Compound & Space group & Case & Theory & Remark & Result \\
\hline
Bi8NbSb7O32 & P-1 & at 300 K & ML-r2SCAN & - & phonon thermal conductivity of the isotopically pure crystal 2.18 W/m-K \\
monolayer MoS2 on IrTe2 & - & - & ML-r2SCAN+rVV10 with HSE06 band edges & this method failed a lab check & n-type Schottky barrier height 0.79 eV \\
Si12H6CdF2P2O4 & C2/c & - & ML-HSE06 & - & predicted VBM–CBM gap 2.80 eV \\
NiAlF5 & P21/c, #14 & at T = 300 K & ML-r2SCAN+U & - & phonon thermal conductivity of the isotopically pure crystal 6.9 W/m-K \\
CaCdMo2Se8 & P21/c, #14 & - & ML-r2SCAN+rVV10 & - & ΔH_f -0.76 eV/atom \\
MoTeO6 & P21 & O migration by the vacancy mechanism, charge: -2, path: the easiest & ML-HSE06 on a learned potential's paths & - & E_mig 1.18 eV \\
PrSbB6O12 & P2, #3 & - & ML-r2SCANh & without LO-TO splitting & highest phonon wavenumber at q = 0 (without LO–TO splitting) 1566 cm⁻¹ \\
LaY2N4 (40-1) surface & C2/m, #12 & - & ML-r2SCAN+rVV10 & - & work function Φ 2.75 eV \\
film of Ca2Dy2O5 on 1L WSe2 & - & - & ML-r2SCAN with hybrid band edges & a learned potential made the glass; this method failed a lab check; 4f levels left out & band offset CBM(Ca2Dy2O5) − CBM(WSe2) 2.64 eV \\
Hf12N13 (31-42) surface & R-3, #148 & - & ML-r2SCAN & - & work function Φ 2.12 eV \\
amorphous Co64Te24Ta12 & - & - & ML-r2SCAN & a learned potential made the glass & per-atom formation energy 0.07 eV/atom \\
CaHf2SrS6 & P1, #1 & - & ML-r2SCAN+rVV10 & - & rigidity modulus 32.1 GPa \\
Ga2SiTe5 (10-1) surface & P21, #4 & - & ML-r2SCAN+rVV10 & - & ionization energy 5.19 eV \\
Ta4Ti8Cu6Ag15 & P2/m & (10-1) surface & an ML model of the study of adsorption in HSE06 (starting from r2SCAN's structures) & - & energy of adsorption of OH from the Heyd–Scuseria–Ernzerhof (HSE06) functional -1.70 eV \\
LaCuAuGa2 & P4/n & - & ML-r2SCAN & - & plasma frequency 4.70 eV \\
ZrNi2N2 (110) surface & I4/mmm, #139 & - & ML-RPBE & - & N adsorption energy (RPBE) 0.65 eV \\
CaAl2Te4 & C2/m & - & ML-r2SCAN+rVV10 & - & rigidity modulus 14.1 GPa \\
Sr3LuTiNb3O12 (40-41) surface & R-3m, #166 & - & ML-r2SCAN & - & surface energy per unit area 1.37 J m⁻² \\
La4Co3Cu2Sn6Ir3 & P-6 & - & ML-r2SCAN & - & predicted VBM–CBM gap 0.00 eV \\
KFe11O17 & P63/mmc, #194 & - & ML-r2SCAN & - & rigidity modulus 61 GPa \\
SrZrO3/NaTa0.25Nb0.75O3 on SrSnO3(001) & - & - & an ML model of a dielectric-dependent hybrid + SOC & this method failed a lab check & band offset CBM(NaTa0.25Nb0.75O3) − CBM(SrZrO3) -2.10 eV \\
Ra2CaC6O6N6 (0001) surface & R-3, #148 & from the bulk band edges & ML-r2SCAN & - & ionization energy 5.79 eV \\
Nb4NiSn2 & I4/mcm, #140 & - & ML-r2SCAN & - & bulk modulus 155 GPa \\
amorphous Si-Al-O-N (cation ratio Si:Al = 58:42, N/(N+O) = 0.11) & - & - & ML-r2SCAN with HSE06's shift & a learned potential made the glass; this method failed a lab check & predicted band gap energy by the Tauc method 5.99 eV \\